According to ML-r²SCAN, the (Fe_Np + Np_Fe) defect complex in Np4FeS8 (space group #12) (charge: 0) has a formation energy of a close antisite pair of 1.87 eV.

According to ML-r2SCAN+rVV10, the (La_K + K_La) defect complex in LaK3As2 (space group #72) (charge: 0) has a formation energy of a close antisite pair of 0.65 eV.

According to ML-r²SCAN, one cobalt and one vanadium atom with their lattice sites swapped in CoV3 (space group #223) (charge: 0) has a formation energy of a close antisite pair of 1.22 eV.

At the ML-r2SCAN+U level, B and W on each other's sites in BWO4 (space group C2/m) (charge: 0) shows a formation energy of a close antisite pair of 3.10 eV.

At the ML-r²SCAN level, one rhodium and one vanadium atom with their lattice sites swapped in Rh2V (space group #63) (charge: 0) shows a formation energy of a close antisite pair of 1.16 eV.

At the ML-r²SCAN level, Ge and Ba on each other's sites in Ba5Ge3O (space group P4/ncc) (charge: 0) shows a formation energy of a close antisite pair of 3.97 eV.

According to ML-r²SCAN, the (Si_Fe + Fe_Si) defect complex in FeNi2Si (space group #225) (charge: 0) has a formation energy of a close antisite pair of 0.49 eV.

According to ML-r²SCAN, the (Al_Ni + Ni_Al) defect complex in NiAlLa (space group #109) (charge: 0) has a formation energy of a close antisite pair of 0.69 eV.

According to ML-r²SCAN, the (N_Ru + Ru_N) defect complex in RuLa3ON4 (space group #140) (charge: 0) has a formation energy of a close antisite pair of 3.75 eV.

At the ML-r²SCAN level, the (Ca_Ge + Ge_Ca) defect complex in Ca5Ge3B4Ir4 (space group #62) (charge: 0) shows a formation energy of a close antisite pair of 2.89 eV.

According to ML-r2SCAN+rVV10, the (Hf_Zr + Zr_Hf) defect complex in ordered Hf0.6Zr0.4 (space group #139) (charge: 0) has a formation energy of a close antisite pair of -0.05 eV.

According to ML-r²SCAN, the (Hf_W + W_Hf) defect complex in HfWSi (space group #62) (charge: 0) has a formation energy of a close antisite pair of 0.77 eV.

At the ML-r²SCAN level, the (Sn_Al + Al_Sn) defect complex in Al4Sn3 (space group #12) (charge: 0) shows a formation energy of a close antisite pair of 0.42 eV.

According to ML-r²SCAN, the (Sr_N + N_Sr) defect complex in SrN2 (strontium diazenide) (space group #15) (charge: 0) has a formation energy of a close antisite pair of 7.28 eV.

At the ML-r²SCAN level, the (Pb_Cu + Cu_Pb) defect complex in CuPbF6 (space group #148) (charge: 0) shows a formation energy of a close antisite pair of 1.49 eV.

According to ML-r²SCAN, the (C_Ge + Ge_C) defect complex in GeC (germanium carbide) (space group #216) (charge: 0) has a formation energy of a close antisite pair of 5.74 eV.

At the ML-r2SCAN+rVV10 level, Al/Bi site exchange in trigonal Bi₂AlTe₃ (space group No. 164) (charge: 0) shows a formation energy of a close antisite pair of 0.79 eV.

At the ML-r²SCAN level, the (Rh_Ru + Ru_Rh) defect complex in SnRhRuHf (space group #216) (charge: 0) shows a formation energy of a close antisite pair of -0.16 eV.

According to ML-r²SCAN, the (Al_Rh + Rh_Al) defect complex in AlNi2Rh2 (space group #127) (charge: 0) has a formation energy of a close antisite pair of 0.79 eV.

According to ML-r²SCAN, Cu and Al on each other's sites in YCuAl (space group P-62m) (charge: 0) has a formation energy of a close antisite pair of 0.70 eV.

At the ML-r²SCAN level, Fe and Sn on each other's sites in PaFeSn (space group F-43m) (charge: 0) shows a formation energy of a close antisite pair of 2.41 eV.

At the ML-r²SCAN level, the (In_Rh + Rh_In) defect complex in In2Rh2Ba (space group #139) (charge: 0) shows a formation energy of a close antisite pair of 1.86 eV.

According to ML-r²SCAN, the (As_Au + Au_As) defect complex in AuAs2 (space group #205) (charge: 0) has a formation energy of a close antisite pair of 1.33 eV.

According to ML-r²SCAN, the (Ag_S + S_Ag) defect complex in Ag3PS4 (silver thiophosphate) (space group #218) (charge: 0) has a formation energy of a close antisite pair of 2.74 eV.

At the ML-r²SCAN level, the (Mn_Fe + Fe_Mn) defect complex in Fe16Mn6P7 (space group #225) (charge: 0) shows a formation energy of a close antisite pair of 0.14 eV.

According to ML-r2SCAN+rVV10, Ir and Se on each other's sites in IrSe2 (space group P-3m1) (charge: 0) has a formation energy of a close antisite pair of 2.84 eV.

At the ML-r²SCAN level, B and Pd on each other's sites in Ac2PdBO6 (space group I222) (charge: 0) shows a formation energy of a close antisite pair of 2.22 eV.

According to ML-r²SCAN, the (Sc_Ni + Ni_Sc) defect complex in In5Ni2Sc4 (space group #55) (charge: 0) has a formation energy of a close antisite pair of 2.03 eV.

At the ML-r²SCAN level, Zr and As on each other's sites in Zr2AsS (space group R3m) (charge: 0) shows a formation energy of a close antisite pair of 4.92 eV.

At the ML-r2SCAN+U level, Ge and Gd on each other's sites in SrGdMnGeO6 (space group P21) (charge: 0) shows a formation energy of a close antisite pair of 3.12 eV.

According to ML-r²SCAN, the (La_Sb + Sb_La) defect complex in Bi7MgLa10Sb2 (space group #13) (charge: 0) has a formation energy of a close antisite pair of 3.12 eV.

At the ML-r2SCAN+rVV10 level, Sb and Ge on each other's sites in Sb2GeTe4 (space group R-3m) (charge: 0) shows a formation energy of a close antisite pair of 0.08 eV.